YbSb2S4 [Pnma], (100) surface; ML-RPBE; adsorption energy of F by RPBE -0.54 eV
La3Y4Si4Ag10Ru [P21/m], (010) surface; ML-RPBE; adsorption energy of H by RPBE -0.60 eV